A fitted model's guesses for possibly hypothetical materials (not first-principles results).

We ran ML-r²SCAN with HSE06's shift on amorphous (Al2O3)0.6(B2O3)0.25(La2O3)0.11(Nb2O5)0.04 (remark: a learned potential made the glass; this method failed a lab check) and found that its predicted Tauc gap is 4.99 eV.
We ran ML-r²SCAN with HSE06's shift on amorphous (TiO2)0.813(Al2O3)0.07(SnO2)0.096(SiO2)0.021 (remark: a learned potential made the glass; this method failed a lab check) and found that its predicted Tauc gap is 4.01 eV.
When amorphous (Al2O3)0.37(GeO2)0.384(SiO2)0.247 is calculated with ML-r²SCAN with HSE06's shift (remark: a learned potential made the glass; this method failed a lab check), the predicted Tauc gap is 4.91 eV.
We ran ML-r²SCAN with HSE06's shift on amorphous As37Se63 (remark: a learned potential made the glass; this method failed a lab check) and found that its predicted Tauc gap is 1.57 eV.
When amorphous Si95Ca5 oxynitride with 62% N is calculated with ML-r²SCAN with HSE06's shift (remark: a learned potential made the glass; this method failed a lab check), the predicted Tauc gap is 4.93 eV.
We ran ML-r²SCAN with HSE06's shift on amorphous Zn0.58P0.42O1.375N0.17 (remark: a learned potential made the glass; this method failed a lab check) and found that its predicted Tauc gap is 4.34 eV.
When amorphous S17In83 is calculated with ML-r²SCAN with HSE06's shift (remark: a learned potential made the glass; this method failed a lab check), the predicted Tauc gap is 0.70 eV.
When amorphous (HfO2)0.725(Lu2O3)0.099(ZrO2)0.176 is calculated with ML-r²SCAN with HSE06's shift (remark: a learned potential made the glass; this method failed a lab check), the predicted Tauc gap is 5.36 eV.
When amorphous Ge42As28Te9S21 (at.%) is calculated with ML-r²SCAN with HSE06's shift (remark: a learned potential made the glass; this method failed a lab check), the predicted Tauc gap is 0.57 eV.
When amorphous (HfO2)0.942(Al2O3)0.058 is calculated with ML-r²SCAN with HSE06's shift (remark: a learned potential made the glass; this method failed a lab check), the predicted Tauc gap is 5.52 eV.
We ran ML-r²SCAN with HSE06's shift on amorphous (TiO2)0.72(ZrO2)0.204(Y2O3)0.075 (remark: a learned potential made the glass; this method failed a lab check) and found that its predicted Tauc gap is 4.17 eV.
We ran ML-r²SCAN with HSE06's shift on amorphous Si0.77W0.23O0.533N1.132 (remark: a learned potential made the glass; this method failed a lab check) and found that its predicted Tauc gap is 3.44 eV.
We ran ML-r²SCAN with HSE06's shift on amorphous (Ta2O5)0.695(HfO2)0.153(ZrO2)0.153 (remark: a learned potential made the glass; this method failed a lab check) and found that its predicted Tauc gap is 4.70 eV.
We ran ML-r²SCAN with HSE06's shift on amorphous Ge21Sb76Te3 (remark: a learned potential made the glass; this method failed a lab check) and found that its predicted Tauc gap is 0.27 eV.
When amorphous Sb28Ag10S47Te15 is calculated with ML-r²SCAN with HSE06's shift (remark: a learned potential made the glass; this method failed a lab check), the predicted Tauc gap is 1.14 eV.
When amorphous Hf64Zr19Ta17 oxide is calculated with ML-r²SCAN with HSE06's shift (remark: a learned potential made the glass; this method failed a lab check), the predicted Tauc gap is 4.99 eV.
We ran ML-r²SCAN with HSE06's shift on amorphous Ge31S55Te14 (remark: a learned potential made the glass; this method failed a lab check) and found that its predicted Tauc gap is 1.56 eV.
When amorphous Ge90P10 (at.%) is calculated with ML-r²SCAN with HSE06's shift (remark: a learned potential made the glass; this method failed a lab check), the predicted Tauc gap is 0.48 eV.
When amorphous (SnO2)0.69(ZrO2)0.19(WO3)0.12 is calculated with ML-r²SCAN with HSE06's shift (remark: a learned potential made the glass; this method failed a lab check), the predicted Tauc gap is 3.42 eV.
We ran ML-r²SCAN with HSE06's shift on amorphous Y63Al37 oxide (remark: a learned potential made the glass; this method failed a lab check) and found that its predicted Tauc gap is 5.52 eV.
When amorphous In6Ge3Si58S33 (at.%) is calculated with ML-r²SCAN with HSE06's shift (remark: a learned potential made the glass; this method failed a lab check), the predicted Tauc gap is 1.44 eV.
We ran ML-r²SCAN with HSE06's shift on amorphous P20Te20Se60 (at.%) (remark: a learned potential made the glass; this method failed a lab check) and found that its predicted Tauc gap is 1.12 eV.
We ran ML-r²SCAN with HSE06's shift on amorphous Si41La39Pb20 oxide (remark: a learned potential made the glass; this method failed a lab check) and found that its predicted Tauc gap is 4.16 eV.
When amorphous (HfO2)0.698(ZrO2)0.26(Ta2O5)0.042 is calculated with ML-r²SCAN with HSE06's shift (remark: a learned potential made the glass; this method failed a lab check), the predicted Tauc gap is 5.09 eV.